These calculated values have been blurred a little, so none is exact.

For the E$_c$ − E$_F$ at the interface of the cubic LaSe(100)/cubic GaSb(100) interface (remark: this method failed a lab check: a barrier's change between two metals on one substrate), approximate r2SCAN+rVV10 with HSE06 band edges yields about 0.34 eV.
Within approximate DFT-HSE06, the E$_b$ (positive = bound) for neutral pair from neutral constituents for Si on the Hf site adjacent to In on the Hf site ($\mathrm{Si_{Hf}}$–$\mathrm{In_{Hf}}$) in monoclinic HfO$_2$ (No. 14) comes to 0.2 eV.
Applied to substitutional In on Si site 1 of plane 2, with 4 Si nearest neighbors, in sample 2 of an amorphous Ti$_{0.33}$Si$_{0.67}$ contact to Si, approximate r2SCAN (VASP, relaxed, force limit: 0.01, spin orbit: False) gives the electron barrier height shift as 0.16 eV.
For the E(d = 4.77 Å) − E(nearest pair) for q = +2 (lowest found) for Cl on the S site adjacent to Cl on the S site ($\mathrm{Cl_{S}}$–$\mathrm{Cl_{S}}$) in molybdenite (MoS$_2$) (No. 194) (remark: Cl_S–Cl_S(+2) has its parts in two layers), the approximate DFT-r2SCAN value is about 0.0 eV.
Q: What is the approximate DFT-r2SCAN energy of segregation from the germanium interior to the interface for Ga_Ge or Ga_Si at the Ge/Si(111) interface (impurity sheet density 1.95×10¹⁴ cm⁻²)? A: 0.15 eV.
As for vacancy-mediated F diffusion on the O sublattice in θ-Al$_2$O$_3$ (No. 12, q=+1) (remark: At the highest saddle the closed shell isn't the lowest electronic state), the upper bound on the migration barrier in the (2 0 1) plane with approximate DFT-r2SCAN comes out at about 4.62 eV.
Approximate DFT-r2SCAN free energy of grain boundary segregation for a solid solution of ruthenium in molybdenum at a temperature of 650 K: -1.29 eV.
For the interface of Ga$_{0.875}$Al$_{0.125}$N with Ga$_{0.375}$Al$_{0.625}$N, pseudomorphic on AlN(0001), approximate HSE06 + spin-orbit coupling gives the CBO (Al$_{0.625}$Ga$_{0.375}$N − Al$_{0.125}$Ga$_{0.875}$N) as 0.8 eV.
Here the CBO (In$_{0.25}$Al$_{0.75}$As − In$_{0.4375}$Al$_{0.375}$Ga$_{0.1875}$P) for In0.4375Al0.375Ga0.1875P/In0.25Al0.75As on GaAs(001) is given by approximate HSE06 + spin-orbit coupling as about 0.0 eV.
For the E$_b$ (positive = bound) for neutral pair from neutral constituents for Si on La's site next to a vacancy of La in hexagonal La2O3 (P-3m1) (remark: the host may rearrange around Si_La–v_La(0); Si_La–v_La can rearrange into a lower defect; the host may rearrange around v_La(0)), the approximate DFT-HSE06 value is about 3.6 eV.
If approximate r2SCAN+rVV10 is used for the Tl(0001)–1L Sb$_2$Te$_3$ interface, the resulting unrelaxed W$_{sep}$ is 0.24 J/m2.
